Estimated by a model fitted to DFT

ML-r2SCAN+rVV10 gives SiO2 (001) [P4_12_12] covered by hexagonal Os (10-11) (remark: this method failed a lab check: work of separation) a W_sep of 2.1 J m⁻².

ML-r2SCAN+rVV10 predicts that Pmn21 Cu3PSe4(010) on I4/mcm SrS2(100) has a W_sep of 0.9 J m⁻².

ML-r2SCAN+rVV10 gives Pnma PdGe(101) on Fd-3m ZnCr2O4(110) (remark: this method failed a lab check: work of separation) a W_sep of 1.6 J m⁻².

ML-r2SCAN+rVV10 gives cubic NiAl (111) covered by cubic Mo3Ga (100) a W_sep of 4.4 J m⁻².

ML-r2SCAN+rVV10 predicts that tetragonal NbP (103) covered by tetragonal WSi2 (001) has a W_sep of 2.6 J m⁻².

ML-r2SCAN+rVV10 gives tetragonal AuBr (001) covered by orthorhombic ScGe2 (010) (remark: this method failed a lab check: work of separation) a W_sep of 1.5 J m⁻².

ML-r2SCAN+rVV10 predicts that tetragonal Ba2CaWO6 (112) covered by hexagonal Zr (10-11) (remark: this method failed a lab check: work of separation) has a W_sep of 2.5 J m⁻².

ML-r2SCAN+rVV10 predicts that hexagonal BeO (0001)A covered by cubic LaRu2 (111) (remark: this method failed a lab check: work of separation) has a W_sep of 2.2 J m⁻².

ML-r2SCAN+rVV10 predicts that CoAl(110) on Y2Si2O7(110) (thortveitite structure) (remark: this method failed a lab check: a work of adhesion's change between two substrates) has a W_sep of 1 J m⁻².

ML-r2SCAN+rVV10 predicts that Pa-3 PdSb2(111) on P-31m Ta2N(0001) has a W_sep of 3.4 J m⁻².

ML-r2SCAN+rVV10 gives cubic Li (100) covered by cubic NbN (100) a W_sep of 1.6 J m⁻².

ML-r2SCAN+rVV10 predicts that orthorhombic Sr2PdO3 (001) covered by trigonal Pr2O3 (0001) has a W_sep of 1.4 J m⁻².